At the ML-r2SCAN level, the (201) LiEuB₃S₆ surface (Cc, no. 9) shows an ionization energy of 3.82 eV.

At the ML-r2SCAN level, the (131) surface of Al9GaB2P12 (Cmcm) shows an ionization energy of 5.59 eV.

At the ML-r²SCAN+rVV10 level, the (10-10) surface of ZnSe (P63/mmc) shows an ionization energy of 5.67 eV.

According to ML-r2SCAN, the (101̄0) Cd(SH)Cl surface (P6₃mc, no. 186) has an ionization energy of 6.65 eV.

At the ML-r2SCAN level, the (112) surface of Cu2CdF8 (I422) shows an ionization energy of 9.16 eV.

At the ML-r²SCAN+rVV10 level, the (110) surface of K3In2AlSe6 (I4/mcm) shows an ionization energy of 3.68 eV.

At the ML-r²SCAN+rVV10 level, the (11̄0) La₂AcWO₆Cl₃ surface (P2₁/m, no. 11) shows an ionization energy of 6.72 eV.

At the ML-r²SCAN+rVV10 level, the (001) YAsSe₃ surface (P2₁/m, no. 11) shows an ionization energy of 5.92 eV.

According to ML-r2SCAN, the (112̄3) SrMgPH surface (R3̄m, no. 166) has an ionization energy of 4.03 eV.

At the ML-r2SCAN level, the (001) TeS₂ surface (Pnma, no. 62) shows an ionization energy of 5.81 eV.

According to ML-r2SCAN, the (011) KHg₂I₅ surface (P2₁/c, no. 14) has an ionization energy of 6.31 eV.

According to ML-r2SCAN, the (011) SrGa₂Se₄ surface (Cccm, no. 66) has an ionization energy of 6.31 eV.

According to ML-r²SCAN+rVV10, the (100) Ca₃Mg₈Hg₇Te₁₈ surface (P1̄, no. 2) has an ionization energy of 5.59 eV.

According to ML-r²SCAN+rVV10, the (110) CaSnAs₂ surface (I4̄2d, no. 122) has an ionization energy of 4.71 eV.

According to ML-r2SCAN, the (010) surface of Sc2OCl2 (C2/m) has an ionization energy of 3.67 eV.

According to ML-r2SCAN, the (201̄) Cs₂V₆Ga₆Te₂₁Pt₃Pb₂ surface (C2/m, no. 12) has an ionization energy of 4.03 eV.

At the ML-r²SCAN+rVV10 level, the (201̄) Ag₃Sc₃HfS₈ surface (C2/m, no. 12) shows an ionization energy of 5.73 eV.

At the ML-r2SCAN level, the (001) Ag₂WS₄ surface (P4̄2m, no. 111) shows an ionization energy of 5.59 eV.

At the ML-r²SCAN+rVV10 level, the (041) surface of Na3US4 (Cmmm) shows an ionization energy of 4.80 eV.

According to ML-r2SCAN, the (101) HfMg₆Sn₂O₁₂ surface (P1, no. 1) has an ionization energy of 5.85 eV.

At the ML-r²SCAN+rVV10 level, the (10-14) surface of KHoS2 (R-3m) (remark: 4f levels left out) shows an ionization energy of 5.01 eV.

At the ML-r2SCAN level, the (001) surface of SrSbF5 (Pbcm) shows an ionization energy of 7.17 eV.

According to ML-r²SCAN+rVV10, the (101̄4) Bi₂CdO₄ surface (R3̄m, no. 166) has an ionization energy of 5.04 eV.

At the ML-r²SCAN+rVV10 level, the (101̄) C₁₈H₁₈S₄ surface (P2₁/c, no. 14) shows an ionization energy of 4.63 eV.

At the ML-r²SCAN+U level, the (001) BaSr₁₁Fe₈O₂₄ surface (C2/m, no. 12) shows an ionization energy of 3.97 eV.

At the ML-r2SCAN level, the (112) NaCdAs surface (P4/nmm, no. 129) shows an ionization energy of 3.84 eV.

According to ML-r²SCAN+rVV10, the (001) SrLu₂S₄ surface (Cmcm, no. 63) has an ionization energy of 5.73 eV.

At the ML-r²SCAN+rVV10 level, the (011) surface of ZnNiP2S6 (P21/c) shows an ionization energy of 6.17 eV.

At the ML-r2SCAN level, the (012) NiGeO₃ surface (Pnma, no. 62) shows an ionization energy of 6.61 eV.

At the ML-r²SCAN+rVV10 level, the (110) AgCuMgGeO₄ surface (I4̄, no. 82) shows an ionization energy of 5.09 eV.

According to ML-r²SCAN+rVV10, the (001) CsGaLuRuO₆ surface (C222₁, no. 20) has an ionization energy of 3.17 eV.

According to ML-r²SCAN+rVV10, the (100) ZnC₄O₄ surface (I4/mcm, no. 140) has an ionization energy of 6.76 eV.